ML-r2SCAN with HSE06's shift predicts that amorphous Si$_{0.7}$Ba$_{0.14}$B$_{0.09}$Al$_{0.07}$O$_{0.78}$N$_{0.67}$ (remark: a learned potential made the glass; this method failed a lab check) has a predicted Tauc band gap of 4.9 eV. ML-r2SCAN on a learned potential's paths gives Zn migration by the interstitial mechanism in ZnF2 in P42/mnm (charge: 2, path: the easiest) an E$_m$ of 0.4 eV. ML-r2SCAN+rVV10 with HSE06 band edges predicts that the LiAlSi(100)/MgO(100) interface has a valence band step from MgO to LiAlSi of 3.9 eV. ML-DD-RSH-CAM predicts that antisite Ga on the S sublattice in MgGaS$_2$ in Cc (remark: further charges may be stable) has a (+/0) defect level above the top of the valence band of 2.0 eV. ML-r2SCAN+rVV10 gives the 1L PtTe$_2$/graphite interface an unrelaxed interfacial cleavage energy of 0.3 J/m2. ML-DFT-r2SCAN predicts that Nb$_4$SiB$_3$(104) surface in Pmm2 has a surface energy of 3.0 J/m2. an ML model of a learned potential gives amorphous Mg56Sb44 oxynitride with 11% N a mass density ρ$_m$ of 4.3 g cm⁻³. ML-DFT-HSE06 gives a vanadium substitutional on Mg in MgTiO$_3$ in R-3 (remark: further charges may be stable) a (+/0) defect level above the top of the valence band of 3.9 eV.